Compound  Space group  Case  Theory  Remark  Result
PbO-Bi2O3-HfO2 glass (molar ratio 63.6:15.6:20.8)  -  -  ML-r2SCAN with HSE06's shift  a learned potential made the glass; this method failed a lab check  estimated Eg (Tauc) 2.9 eV
Si0.75Ta0.21Al0.04O1.25N0.56 glass  -  -  ML-r2SCAN  a learned potential made the glass  energy of formation per atom -2.2 eV/atom
Ca8O4Se3S  No. 166  -  ML-r2SCAN+rVV10  without LO-TO splitting  maximum zone-center phonon frequency (no LO-TO splitting) 450 cm-1
YBiO2Se  No. 11  one bismuth and one selenium atom with their lattice sites swapped, charge: 0  ML-r2SCAN  -  E_f (close antisite pair) 4.3 eV
LuMo2O6(100) surface  No. 2  from the bulk band edges  ML-HSE06  -  ionization potential 5.8 eV
SrO-TeO2-La2O3 glass (molar ratio 72.4:19.5:8.1)  -  -  ML-r2SCAN with HSE06's shift  a learned potential made the glass; this method failed a lab check  estimated Eg (Tauc) 3.8 eV
Au2InSb  No. 38  -  ML-r2SCAN  -  bulk elastic modulus 81 GPa
Ta3PbC  No. 63  -  ML-r2SCAN, quasi-harmonic to first order  -  r²SCAN orientation-averaged coefficient of linear thermal expansion at 300 K 7 ppm/K